Sc3Si5 deposited on 6H-SiC(0001) / ML-r²SCAN with HSE06 band edges (remark: this method failed a lab check) / n-SBH 0.92 eV